Crystal  Symmetry  Functional  ΔE_f [eV/atom]
PbCuScSe2S  Cmcm  ML-DFT (r2SCAN)  -1.12
Y4Al2Zn3Ru2Au5  Cmcm  ML-DFT (r2SCAN)  -0.67
Mg2La6O  Fm-3m, No. 225  ML-DFT (r2SCAN)  -0.69
ZnSrO2  P3121, No. 152  ML-r²SCAN+U  -2.36